So the ML-estimated nanoindentation hardness of Mn0.85Sr0.15O2 is 11.5 GPa.
So the ML-estimated nanoindentation hardness of Nb₂PtSi₂ is 13.0 GPa.